A machine-learned model estimated all of the following values to approximate the stated functional; they are not calculations or measurements. Some random noise has been added.

Going by estimated HSE06, the binding energy (neutral pair from neutral constituents, isolated defects minus complex) for the Mo-Ru pair (Mo_{In}–Ruᵢ) in CuAu-type InGaAs₂ (compositionally ordered alloy) should be 1.53 eV.
Estimated binding energy (positive if they attract) (between neutral defects) for the Cl-Nb pair (ClS–NbMo) in 2H-MoS2 (P63/mmc) (estimated HSE06): about 1.44 eV.
The entry for a vacancy–bismuth defect pair (VGa–BiIn) in InGaZnO4 (P2/m, chemically ordered alloy) records the estimated HSE06 pairing energy for neutral defects (positive = bound) as about 3.3 eV.
With estimated HSE06, the complex binding energy (> 0 is attractive) for neutral pair from neutral constituents for an Au–S defect pair (Auᵢ–Sᵢ) in cubic BAs is 1.7 eV.
For the binding energy (neutral defects, energy cost of separating the pair) for the C_Al-S_i complex in aluminum nitride, the estimated HSE06 value is 5.2 eV.
For a complex of a chlorine substitutional on carbon and lithium in an interstitial position (Cl_C–Li_i) in 3C-carborundum (F-43m), the association energy for neutral pair from neutral constituents (energy released on pairing) expected from estimated HSE06 is 0.7 eV.
The pairing energy (neutral pair from neutral constituents, positive = bound) that estimated HSE06 assigns to the O_i–P_N center in aluminum nitride AlN is 1.4 eV.
Estimated HSE06 predicts the binding energy of the complex (neutral defects, isolated defects minus complex) for the lithium-ruthenium pair (Li(i)–Ru(i)) in rutile (TiO2) to be 0.3 eV.
The estimated HSE06 binding energy (positive if they attract) (between neutral defects) for the Li$_{i}$–Li$_{B}$ complex in c-BN is 5.4 eV.
If estimated HSE06 is used for Zr_Al–Mn_Al in rhombohedral LaAlO₃, the resulting association energy for neutral defects (positive if bound) is 0.6 eV.
In the estimated HSE06 description of the Mo_C-Cu_i associate in diamond (C), the E_b (positive = bound) for neutral pair from neutral constituents is 4.3 eV.
Q: What is the estimated HSE06 binding energy E$_b$ for neutral defects (energy cost of separating the pair) for In$_{\mathrm{Hf}}$–Ni$_{\mathrm{i}}$ in ferroelectric orthorhombic HfO$_2$? A: 5.46 eV.
